Neural-network predictions for possibly hypothetical materials (not first-principles results):

Within ML-DFT-r2SCAN, Sc6Pd5Au (Cmmm) is found to have a position of the reflectivity dip of 457 nm.
Within ML-DFT-r2SCAN, Ge8 Pd1 Y4 (Pmm2, #25) is found to have an elastic stiffness constant C44 of 49.2 GPa.